Neural-network predictions.

AlRhZn2 (space group I-4m2) was studied in ML-DFT-r2SCAN, where its formation energy per atom equals -0.5 eV/atom.